Machine-learning estimates, not calculations

ML-HSE06 run on monoclinic ZrO2 (P21/c), As on O's site next to Sr on Zr's site finished: pair binding energy for As_O (q = -1) + Sr_Zr (q = -2) ⇌ (As_O–Sr_Zr) (q = -3) (isolated defects minus complex) = -0.26 eV
ML-predicted HSE06 run on zinc-blende GeSi, substitutional arsenic impurity at the germanium site complexed with oxygen in an interstitial position (As_Ge–O_i), ordered alloy phase finished: pair binding energy for neutral pair from neutral constituents (isolated defects minus complex) = 0.15 eV
surrogate HSE06 run on alpha-aluminum(III) oxide (R-3c), substitutional chlorine impurity at the oxygen site complexed with a substitutional germanium impurity at the aluminum site (ClO–GeAl) finished: pair binding energy for Cl_O (q = +1) + Ge_Al (q = +1) ⇌ (Cl_O–Ge_Al) (q = +2) (isolated defects minus complex) = -0.36 eV
estimated HSE06 run on baddeleyite-type hafnium(IV) oxide, substitutional tungsten impurity at the hafnium site complexed with a substitutional tungsten impurity at the hafnium site (WHf–WHf) finished: pair binding energy for neutral pair from neutral constituents (isolated defects minus complex) = 0.17 eV